Crystal, Space group, Case, Functional, Result
KNiH3, Pm-3m, at 300 K, ML-r2SCAN, frequency below which heat is carried (90%) 200 cm-1
Pd3TbP, Amm2, -, ML-r2SCAN, widest phonon gap 77 cm-1